{"compound": "double perovskite Sr2CrTaO6", "system": "(111)-oriented surface", "method": "ML-r2SCAN+U", "predicted energy gap at the surface [eV]": 1.6}
{"compound": "Sr3(AsO4)2", "space_group": "R-3m", "system": "(01-12) surface", "method": "ML-r²SCAN", "predicted energy gap at the surface [eV]": 4.4}